Predictions of a model fitted to DFT for known or invented materials (not simulated directly).

When MoY3O6 (R-3) is calculated with ML-DFT-r2SCAN, the shear modulus of elasticity is 58 GPa.